1. Ba4As2Se in Fd-3m: ML-r2SCAN + spin-orbit coupling VB spin-splitting coefficient α 0.0000 eV Å
2. Ta2ZrZnBa4O12 in P4/mmm: ML-r2SCAN + spin-orbit coupling VB spin-splitting coefficient α 0.0000 eV Å
3. CuInHfSe3 in P321: ML-r2SCAN + spin-orbit coupling VB spin-splitting coefficient α 0.1213 eV Å
4. SnMg2Li6S6 in R-3: ML-r2SCAN + spin-orbit coupling VB spin-splitting coefficient α 0.0000 eV Å